Estimated by a model fitted to DFT

ML-estimated r2SCAN+rVV10 run on Cu (111) (Fm-3m)/AlNbO4 (110) (C2/m) junction (remark: this method failed a lab check: work of separation) finished: ideal work of separation = 0.91 J/m²
ML-estimated r2SCAN+rVV10 run on V3Sb (100) (Pm-3n)/Hf3Te2 (001) (I4/mmm) junction finished: ideal work of separation = 1.21 J/m²
ML-estimated r2SCAN+rVV10 run on Zr3Ge (100) (P4_2/n)/SrTl (100) (Pm-3m) junction finished: ideal work of separation = 2.48 J/m²
ML-estimated r2SCAN+rVV10 run on P63/mmc Hf(10-10) on I4/mcm Ir3Si(001) finished: ideal work of separation = 6.02 J/m²
ML-estimated r2SCAN+rVV10 run on Y(0001) on Li2SiO3(100) (lithium metasilicate structure) (remark: this method failed a lab check: a work of adhesion's change between two substrates) finished: ideal work of separation = 0.73 J/m²
ML-estimated r2SCAN+rVV10 run on Fe3Al (110) (Fm-3m)/LuPd (110) (Pm-3m) junction finished: ideal work of separation = 2.88 J/m²
ML-estimated r2SCAN+rVV10 run on MoO2 (100) (P4_2/mnm)/AgScO2 (0001) (R-3m) junction (remark: this method failed a lab check: work of separation) finished: ideal work of separation = 0.99 J/m²
ML-estimated r2SCAN+rVV10 run on NbB2 (0001) (P6/mmm)/ZnPdF6 (01-12) (R-3) junction (remark: this method failed a lab check: work of separation) finished: ideal work of separation = 5.69 J/m²
ML-estimated r2SCAN+rVV10 run on PtSi (101) (Pnma)/PtSn2 (110) (Fm-3m) junction finished: ideal work of separation = 1.95 J/m²
ML-estimated r2SCAN+rVV10 run on Ta2C (01−11)/Co (0001) interface (remark: this method has passed no lab check, and failed one on pairs that react) finished: ideal work of separation = 4.11 J/m²
ML-estimated r2SCAN+rVV10 run on B-terminated MgB2 (0001)/Na (110) interface (remark: this method has passed no lab check, and failed one on pairs that react) finished: ideal work of separation = 2.22 J/m²
ML-estimated r2SCAN+rVV10 run on Ir3Ge7 (110) (Im-3m)/InGaSb2 (100) (P-4m2) [zincblende (110)] junction (remark: this method failed a lab check: work of separation) finished: ideal work of separation = 1.44 J/m²
ML-estimated r2SCAN+rVV10 run on Cmcm LaRh(001) on Fm-3m PtIn2(111) finished: ideal work of separation = 1.82 J/m²
ML-estimated r2SCAN+rVV10 run on ScPt3 (111) (Pm-3m)/KH (100) (Fm-3m) junction (remark: this method failed a lab check: work of separation) finished: ideal work of separation = 1.02 J/m²
ML-estimated r2SCAN+rVV10 run on TaIr3 (100) (Pm-3m)/TiAl (110) (P4/mmm) junction finished: ideal work of separation = 6.54 J/m²
ML-estimated r2SCAN+rVV10 run on HfO2 (110) (Fm-3m)/Sr2Nb2O7 (010) (Cmc2_1) junction finished: ideal work of separation = 1.17 J/m²
ML-estimated r2SCAN+rVV10 run on Ir2Si (001) (Pnma)/LaOCl (001) (P4/nmm) junction (remark: this method failed a lab check: work of separation) finished: ideal work of separation = 0.46 J/m²
ML-estimated r2SCAN+rVV10 run on W (110) (Im-3m)/MgB4 (100) (Pnma) junction (remark: this method failed a lab check: work of separation) finished: ideal work of separation = 3.14 J/m²
ML-estimated r2SCAN+rVV10 run on MoO2 (010) (P2_1/c)/Tl2PtCl6 (100) (Fm-3m) junction (remark: this method failed a lab check: work of separation) finished: ideal work of separation = 0.26 J/m²
ML-estimated r2SCAN+rVV10 run on CoSi (110)/Pb (001) interface (remark: this method has passed no lab check, and failed one on pairs that react) finished: ideal work of separation = 1.25 J/m²
ML-estimated r2SCAN+rVV10 run on PdTe2 (0001) (P-3m1)/V3Sb (111) (Pm-3n) junction finished: ideal work of separation = 2.91 J/m²
ML-estimated r2SCAN+rVV10 run on P63/mmc Ti3Al(0001) on P-3m1 MgBr2(0001) (remark: this method failed a lab check: work of separation) finished: ideal work of separation = 0.31 J/m²
ML-estimated r2SCAN+rVV10 run on P63/mmc AuSn(0001) on Pnma NaMgF3(001) (remark: this method failed a lab check: work of separation) finished: ideal work of separation = 0.29 J/m²
ML-estimated r2SCAN+rVV10 run on Im-3m V(110) on Pbcn Rh2O3(001) (remark: this method failed a lab check: work of separation) finished: ideal work of separation = 5.96 J/m²